# Properties predicted by machine learning for known or invented materials (not calculations)

Q: What does ML-r2SCAN+U give for monoclinic Cu₂SbSiO₄ (P2/m, No. 10)?
A: The shear modulus is 40.3 GPa.

Task: estimate the ML-DFT-PBEsol result for Pm3Ta3Si2O16 (Cm).
Answer: shear modulus 66 GPa

Task: estimate the ML-DFT-r2SCAN result for monoclinic NbP₂ (niobium diphosphide) (C2/m, No. 12).
Answer: shear modulus 116 GPa

Q: What does ML-DFT-r2SCAN give for tetragonal Zr₂Pt₂AlBi (I-42d, No. 122)?
A: The shear modulus is 62 GPa.